ML-DFT-r2SCAN gives Ca12Pt6Ga (space group Im-3, No. 204) an imaginary part of the interband dielectric function at 3 eV of 6.07.

ML-r²SCAN+rVV10 gives Cs2PuCl4F2 (space group C2/m, No. 12) a mean atomic volume of 29.4 Å³/atom.

ML-r²SCAN+rVV10 gives BaCaMgTe3 (space group Cmcm, No. 63) an E_form (SOC) of -1.65 eV/atom.

ML-DFT-r2SCAN gives ZrMnGe2 (space group Pbam, No. 55) a net spin moment of 0.000 μB per atom.